Output of a DFT surrogate for materials that may not exist.

Within ML-r2SCANh, ScGa2Fe6Bi3O18 [Cm] is found to have a volume of 12.4 Å³ per atom.